Learned estimates of DFT results:

Q: What does ML-r2SCAN give for CBAsN4 in R3?
A: The elastic stiffness constant C33 is 89 GPa.

Q: What does ML-r2SCAN give for Sc12In3Al in P4/mmm?
A: The elastic stiffness constant C33 is 110 GPa.

Task: estimate the ML-r²SCAN+rVV10 result for BaSb2(PO4)4 in R-3.
Answer: elastic stiffness constant C33 101 GPa

Q: What does ML-r2SCAN give for SrAs2O6 in P63/mcm?
A: The elastic stiffness constant C33 is 165 GPa.

Task: estimate the ML-r2SCAN result for Ru3Al2Ga in P-3m1.
Answer: elastic stiffness constant C33 404 GPa

Q: What does ML-r2SCAN give for Cu5Se4 in I-42m?
A: The elastic stiffness constant C33 is 102 GPa.

Q: What does ML-r²SCAN+U give for MgTi2NiGe2O10 in P4/mmm?
A: The elastic stiffness constant C33 is 330 GPa.

Q: What does ML-r2SCAN give for Hf2Co4Ga3 in C2/m?
A: The elastic stiffness constant C33 is 268 GPa.

Q: What does ML-r2SCAN give for calcium metaphosphate (CaP2O6) in P-31m?
A: The elastic stiffness constant C33 is 173 GPa.

Task: estimate the ML-r2SCAN result for Sc3Si3Ni18Ir4Pd2 in P3m1.
Answer: elastic stiffness constant C33 357 GPa

Q: What does ML-r²SCAN+U give for MgMo2O6 in Pmn21?
A: The elastic stiffness constant C33 is 219 GPa.

Task: estimate the ML-r2SCAN result for FeCo3CuPdPt in C2.
Answer: elastic stiffness constant C33 293 GPa

Task: estimate the ML-r2SCAN result for CaLaZn6Ga8 in P4/n.
Answer: elastic stiffness constant C33 122 GPa

Task: estimate the ML-r2SCAN result for MnNi9Si2 in P4/mmm.
Answer: elastic stiffness constant C33 301 GPa

Task: estimate the ML-r2SCAN result for Sc6Mg5Ag in Cmmm.
Answer: elastic stiffness constant C33 69 GPa

Q: What does ML-r²SCAN+U give for SnZnBiF7 in P21/c?
A: The elastic stiffness constant C33 is 69 GPa.

Q: What does ML-r2SCAN give for ScCaZn4 in P6/mmm?
A: The elastic stiffness constant C33 is 81 GPa.

Q: What does ML-r2SCAN give for Ca7GeN6 in Ibam?
A: The elastic stiffness constant C33 is 150 GPa.

Task: estimate the ML-r²SCAN+rVV10 result for LaZnSb2 in Pm.
Answer: elastic stiffness constant C33 87 GPa

Q: What does ML-r2SCAN give for CaLaMg17 in R3m?
A: The elastic stiffness constant C33 is 81 GPa.

Q: What does ML-r2SCAN give for YRuTe3 in Cmc21?
A: The elastic stiffness constant C33 is 95 GPa.

Task: estimate the ML-r2SCAN result for Hf3Ti3HN3 in C2/m.
Answer: elastic stiffness constant C33 341 GPa

Q: What does ML-r2SCAN give for Cu2Pd3O8 in C2/m?
A: The elastic stiffness constant C33 is 243 GPa.

Q: What does ML-r²SCAN+U+rVV10 give for Ba(NH3)2C2O4 in C2/c?
A: The elastic stiffness constant C33 is 45 GPa.